Machine-learning estimates, not calculations

According to ML-r²SCAN+rVV10, cubic ruthenium aluminide (100) deposited on NaCl-type erbium arsenide (100) has a work of separation of 4.03 J/m². According to ML-r²SCAN+rVV10, Td-WTe₂(001) deposited on cubic MgPd(110) has a work of separation of 0.99 J/m². At the ML-r²SCAN+rVV10 level, tetragonal Ta₃B₂(100) deposited on fcc copper(110) shows a work of separation of 4.35 J/m². According to ML-r²SCAN+rVV10, cubic TbHg(111) deposited on hexagonal lanthanum(0001) has a work of separation of 2.11 J/m². According to ML-r²SCAN+rVV10, L21 Co₂FeAl(100) deposited on tetragonal Zr₅Te₄(100) has a work of separation of 2.42 J/m². According to ML-r²SCAN+rVV10, body-centered tetragonal indium(101) deposited on trigonal CaIr₂P₂(0001) (remark: this method failed a lab check: work of separation) has a work of separation of 1.66 J/m². According to ML-r²SCAN+rVV10, rhombohedral Pt₃Te₄(0001) deposited on α-Al(111) has a work of separation of 0.78 J/m². At the ML-r²SCAN+rVV10 level, cubic HfW₂(100) deposited on cubic PdCu₃(110) shows a work of separation of 4.45 J/m². At the ML-r²SCAN+rVV10 level, rhombohedral trinickel diselenide (10-11) deposited on orthorhombic SrSi₆N₈(100) (remark: this method failed a lab check: work of separation) shows a work of separation of 1.06 J/m². At the ML-r²SCAN+rVV10 level, tetragonal zinc tin arsenide (110) deposited on cubic aluminum arsenide (110) shows a work of separation of 1.74 J/m². At the ML-r²SCAN+rVV10 level, tetragonal zirconium monosulfide (001) deposited on rhombohedral Ti₅Al₂C₃(0001) shows a work of separation of 3.01 J/m². At the ML-r²SCAN+rVV10 level, I-42m Cu2HgGeS4(110) on Fm-3m ScN(100) shows a work of separation of 0.84 J/m². At the ML-r²SCAN+rVV10 level, P-6m2 NbN(10-10) on P63/mmc NiSb(10-11) shows a work of separation of 2.06 J/m². At the ML-r²SCAN+rVV10 level, rhombohedral NaHoS₂(0001) deposited on tetragonal Bi₂OS₂(001) shows a work of separation of 0.32 J/m². At the ML-r²SCAN+rVV10 level, Ce(001) on SnO(001) (litharge structure) (remark: this method failed a lab check: a work of adhesion's change between two substrates) shows a work of separation of 0.92 J/m². At the ML-r²SCAN+rVV10 level, C2/m Ni3Sn4(100) on Cmcm InI(001) (remark: this method failed a lab check: work of separation) shows a work of separation of 1.16 J/m². According to ML-r²SCAN+rVV10, I4/mmm Y2BiO2(101) on P42/nmc Nb4O5(100) has a work of separation of 2.47 J/m². According to ML-r²SCAN+rVV10, tetragonal titanium aluminide (101) deposited on trigonal SrMg₂N₂(0001) (remark: this method failed a lab check: work of separation) has a work of separation of 1.8 J/m². At the ML-r²SCAN+rVV10 level, fcc cobalt(111) deposited on tetragonal palladium sulfide (001) (remark: this method failed a lab check: work of separation) shows a work of separation of 2.6 J/m². According to ML-r²SCAN+rVV10, monoclinic Hf₂Te(001) deposited on bcc lithium(100) has a work of separation of 1.05 J/m². According to ML-r²SCAN+rVV10, orthorhombic Nb₂B₃(010) deposited on rhombohedral GST124(0001) (remark: this method failed a lab check: work of separation) has a work of separation of 2.12 J/m². According to ML-r²SCAN+rVV10, orthorhombic Nb₃B₄(101) deposited on hexagonal cobalt(10-10) has a work of separation of 4.14 J/m². At the ML-r²SCAN+rVV10 level, tetragonal tin dioxide (110) deposited on orthorhombic potassium niobate (010) shows a work of separation of 1.52 J/m². At the ML-r²SCAN+rVV10 level, orthorhombic hafnium monosilicide (210) deposited on tetragonal TiGa₃(112) shows a work of separation of 2.77 J/m².